Learned estimates of DFT results for known or invented materials (not simulated directly).

Compound	Symmetry	Theory	Photon energy hν at the 10 per micron onset of direct absorption [eV]
Ca₃TlS₇	#8	ML-r²SCAN shifted to the HSE06 gap	2.51